Surrogate-model predictions

| Formula | Functional | Remark | Work of separation [J/m²] |
|---|---|---|---|
| Pd7Se2(10-1) covered by Ti2InN(0001) | ML-predicted r2SCAN+rVV10 | - | 4.65 |
| LiPd(10-10) covered by ZrMo2(100) | ML-predicted r2SCAN+rVV10 | - | 3.59 |
| Pnnm NiSb2(101) on I4/mmm Sr3Ti2O7(001) | ML-predicted r2SCAN+rVV10 | this method failed a lab check: work of separation | 0.53 |
| vanadium phosphide (10-10) covered by YAg(111) | ML-predicted r2SCAN+rVV10 | - | 2.58 |
| P-6m2 ZrTe(10-11) on I41/amd Sn(100) | ML-predicted r2SCAN+rVV10 | - | 1.76 |
| LuMg(110) covered by CuAl(10-1) | ML-predicted r2SCAN+rVV10 | - | 2.68 |
| zinc selenide (100) covered by strontium molybdate (001) | ML-predicted r2SCAN+rVV10 | - | 0.76 |
| titanium silicon carbide (0001) covered by molybdenum disilicide (101) | ML-predicted r2SCAN+rVV10 | - | 4.28 |
| lithium hydroxide (001) covered by molybdenum disilicide (101) | ML-predicted r2SCAN+rVV10 | this method failed a lab check: work of separation | 0.34 |
| silver(111) covered by titanium trialuminide (101) | ML-predicted r2SCAN+rVV10 | - | 2.51 |
| P-3m1 Nd2O3(01-11) on R-3m La2GeI2(0001) | ML-predicted r2SCAN+rVV10 | - | 0.32 |
| film of tantalum(110) on hafnium monosilicide (111) | ML-predicted r2SCAN+rVV10 | this method has passed no lab check, and failed one on pairs that react | 3.74 |
| strontium stannate (001) covered by silver(110) | ML-predicted r2SCAN+rVV10 | this method failed a lab check: work of separation | 1.11 |
| R-3m Bi(0001) on P63/mmc Ti2GaN(0001) | ML-predicted r2SCAN+rVV10 | - | 1.72 |
| osmium diantimonide (101) covered by barium zirconate (100) | ML-predicted r2SCAN+rVV10 | - | 1.15 |
| Ag2BaSnS4(001) covered by bismuth trifluoride (100) | ML-predicted r2SCAN+rVV10 | - | 0.57 |
| R-3m KLaS2(0001) on C2/c LuNbO4(22-1) | ML-predicted r2SCAN+rVV10 | - | 0.37 |
| ThRh3(100) covered by Hf3Ge2(100) | ML-predicted r2SCAN+rVV10 | - | 5.31 |
| RbTmO2(0001) covered by dicobalt boride (101) | ML-predicted r2SCAN+rVV10 | this method failed a lab check: work of separation | 0.45 |
| magnesium diboride (10-10) covered by zinc(0001) | ML-predicted r2SCAN+rVV10 | - | 2.19 |
| lithium zinc nitride (110) covered by cubic zinc sulfide (110) | ML-predicted r2SCAN+rVV10 | - | 0.84 |
| strontium chloride (111) covered by YPt3(111) | ML-predicted r2SCAN+rVV10 | this method failed a lab check: work of separation | 0.52 |
| rubidium hexachloroplumbate (111) covered by vanadium pentoxide (001) | ML-predicted r2SCAN+rVV10 | - | 0.18 |
| SrAgP(10-10) covered by cubic cadmium selenide (100) | ML-predicted r2SCAN+rVV10 | - | 1.38 |
| Fm-3m CsH(110) on F-43m ScPdSb(110) | ML-predicted r2SCAN+rVV10 | - | 1.28 |
| molybdenum phosphide (10-11) covered by niobium(110) | ML-predicted r2SCAN+rVV10 | - | 4.56 |
| barium orthostannate (001) covered by sodium(100) | ML-predicted r2SCAN+rVV10 | this method failed a lab check: work of separation | 0.64 |
| cubic copper(I) iodide (111)A covered by titanium digermanide (001) | ML-predicted r2SCAN+rVV10 | this method failed a lab check: work of separation | 0.84 |
| lead selenide (100) covered by potassium tetrachloroplatinate (001) | ML-predicted r2SCAN+rVV10 | - | 0.22 |
| CdZnTe2(001) [zincblende (100)] covered by HoTl(111) | ML-predicted r2SCAN+rVV10 | this method failed a lab check: work of separation | 1.6 |
| platinum(111) covered by Ti3AlC(110) | ML-predicted r2SCAN+rVV10 | - | 6.24 |
| thallium hexachloroplatinate (110) covered by calcium oxide (100) | ML-predicted r2SCAN+rVV10 | - | 0.38 |